Rough figures, taken from calculations and perturbed at random.

Property: conduction band offset of Al₀.₀₆₂₅Ga₀.₉₃₇₅N with respect to Al₀.₄₃₇₅Ga₀.₅₆₂₅N; system: Al0.4375Ga0.5625N/Al0.0625Ga0.9375N on GaN(10−10); approximate HSE06 with spin–orbit coupling value: 0.1 eV.
Checked the approximate HSE06 (0 0 1) in-plane migration barrier for interstitial Ru (Ruᵢ) diffusion in bulk 2H-tungsten disulfide (P6₃/mmc, hexagonal, q=0, unpaired electrons: 2) and got 1.52 eV.
The entry for Ge substituting for Al, Ga or In at the In₀.₅Al₀.₅As/In₀.₅Ga₀.₅As(001) interface (0.72×10¹⁴ cm⁻²) records the approximate r2SCAN ΔE_seg (In₀.₅Ga₀.₅As bulk → interface) as about 0.0 eV.
The approximate r2SCAN functional places the metastable (3+/2+) thermodynamic transition level above the valence band edge for Sb on Ge's site next to a vacancy of O in rutile GeO2 (P42/mnm) at about -0.25 eV.
Here the (−/3−) thermodynamic transition level above the valence band edge for La on Hf's site next to Si on Hf's site in HfZrO4 (Pc, an ordered alloy) (remark: La_Hf–Si_Hf(-1) can rearrange into a lower defect; some electrons of La_Hf–Si_Hf(-3) may be the host's own) is given by approximate PBE0 as about 5.80 eV.
Our approximate r2SCAN+rVV10 estimate of the ideal work of separation (W_sep) for discandium carbide (0001)/tantalum dioxide (100) is 3.4 J/m2.
At the approximate PBE0 level, the (2+/+) thermodynamic transition level above the valence band edge for the N_O–B_Si complex in Si₂N₂O (disilicon dinitride oxide) (Cmc2₁, orthorhombic) is about 0.13 eV.
Question: For phosphorus replacing silicon at site 1 (surrounded by 2 Ge and 2 Si) in atomic layer 5 of sample 2 of an amorphous Ti₀.₅₀(Si,Ge)0.50 contact on Si₀.₅Ge₀.₅, what is the energy change on segregation from the bulk in approximate r2SCAN (Ansatz, unrelaxed)? Answer: -0.24 eV.
For the E_F − E_v at the interface for Pm-3n Mo3Ge(110) on P-4m2 AlInP2(100) [zincblende (110)] (remark: this method failed a lab check: a barrier's change between two metals on one substrate), the approximate r2SCAN+rVV10 with HSE06 band edges value is about 1.31 eV.
For a system consisting of the Be_Al–Be_Al complex in wurtzite aluminum nitride (P6₃mc, hexagonal), the approximate r2SCAN lowest calculated energy vs. the NN pair (charge -2, separation 4.37 Å) is -0.29 eV.
Checked the approximate HSE06 (3+/2+) thermodynamic transition level above the valence band edge for the V_O–Cl_O complex in monoclinic zirconia (P2₁/c, monoclinic) and got about 3.84 eV.
The approximate PBE0 number for the pair binding energy (energy released on pairing) for (Sn_Ga–Fᵢ)⁺ from Sn_Ga⁺ + Fᵢ⁰ of the Fᵢ–Sn_Ga complex in InGaZnO₄ (IGZO) (P2/m, monoclinic, ordered alloy structure) (remark: F_i can rearrange into a lower defect) is 0.36 eV.
Based on approximate r2SCAN, the solute–vacancy binding energy E_b (E_b > 0 for attraction) for Ir-vacancy-assisted migration of Ir-site Ti in fcc iridium (Fm3̄m, cubic) is estimated at -0.18 eV.
For the E_c − E_F at the interface for Pm-3m PrHg(110) on Cmcm AgCuS(010) (remark: this method failed a lab check: a barrier's change between two metals on one substrate; 4f levels left out), the approximate r2SCAN+rVV10 with HSE06 band edges value is 0.53 eV.
Question: For P on Si's site next to P on Si's site in α-quartz SiO2 (P3221) (remark: the host may rearrange around P_Si–P_Si(0)), what is the (2+/0) thermodynamic transition level above the valence band edge in approximate PBE0? Answer: 4.56 eV.
